Estimated by a model fitted to DFT

α-Mg₃Sb₂(0001) with a hexagonal Co(0001) overlayer; ML-predicted r2SCAN+rVV10 (remark: this method failed a lab check: work of separation); ideal work of separation 1.92 J/m2
tetragonal PbTiO₃(100) with a cubic PbSe(111) overlayer; ML-predicted r2SCAN+rVV10; ideal work of separation 0.65 J/m2
tetragonal Ba₂HfS₄(001) with a scheelite-type SrZnF₄(001) overlayer; ML-predicted r2SCAN+rVV10; ideal work of separation 0.65 J/m2
Pm-3m TiRe(110) on Pnnm OsAs2(010); ML-predicted r2SCAN+rVV10 (remark: this method failed a lab check: work of separation); ideal work of separation 3.82 J/m2
cubic ZnGa₂O₄(100) with an orthorhombic Sr₂Nb₂O₇(010) overlayer; ML-predicted r2SCAN+rVV10; ideal work of separation 0.85 J/m2
tetragonal CuGaS₂(101) with a cubic Cu₃Au(100) overlayer; ML-predicted r2SCAN+rVV10 (remark: this method failed a lab check: work of separation); ideal work of separation 1.66 J/m2
trigonal Se(101̄0) with a tetragonal AgGaS₂(101) overlayer; ML-predicted r2SCAN+rVV10; ideal work of separation 0.38 J/m2
rhombohedral CaPtF₆(011̄2) with a monoclinic MoO₂(010) overlayer; ML-predicted r2SCAN+rVV10 (remark: this method failed a lab check: work of separation); ideal work of separation 0.87 J/m2
trigonal SnS₂(0001) with a fcc Rh(111) overlayer; ML-predicted r2SCAN+rVV10 (remark: this method failed a lab check: work of separation); ideal work of separation 1.97 J/m2
Cr(110) in contact with CrB-structured TaB(101); ML-predicted r2SCAN+rVV10 (remark: this method has passed no lab check, and failed one on pairs that react); ideal work of separation 3.9 J/m2
Cu3Au-type PaIr₃(100) with a tetragonal NbAs(001) overlayer; ML-predicted r2SCAN+rVV10; ideal work of separation 4.46 J/m2
L21 Co₂FeAl(111) with a hexagonal NbN(101̄0) overlayer; ML-predicted r2SCAN+rVV10; ideal work of separation 2.78 J/m2
cubic Si(110) with a cubic ZrIr₃(100) overlayer; ML-predicted r2SCAN+rVV10 (remark: this method failed a lab check: work of separation); ideal work of separation 5.87 J/m2
orthorhombic Fe₃C(110) with a cubic MgAg(110) overlayer; ML-predicted r2SCAN+rVV10; ideal work of separation 2.31 J/m2
orthorhombic Rb₂P₃(111) with a tetragonal Ni₃P(110) overlayer; ML-predicted r2SCAN+rVV10 (remark: this method failed a lab check: work of separation); ideal work of separation 1.06 J/m2
tetragonal KInTe₂(110) with a monoclinic Ta₂Te₃(201̄) overlayer; ML-predicted r2SCAN+rVV10 (remark: this method failed a lab check: work of separation); ideal work of separation 0.25 J/m2